Neural-network predictions (not calculations):

SrHfO3/K0.5Ag0.5NbO3 heterojunction on a (001) Sr0.5Pb0.5SnO3 substrate by an ML model of a dielectric-dependent hybrid + spin-orbit coupling (remark: this method failed a lab check) => valence band discontinuity ΔEv (positive if higher in SrHfO3) -0.84 eV